Surrogate-model predictions

SiC (space group P63mc), Mo migration by the interstitial mechanism, 4H, charge +4; ML-predicted r2SCAN meta-GGA; migration barrier 2.63 eV
m-hafnia, Na_Hf-Y_Hf associate; estimated HSE06 hybrid DFT; pair binding energy (Na_Hf⁻ + Y_Hf⁻ -> (Na_Hf–Y_Hf)²⁻, > 0 is attractive) 0.18 eV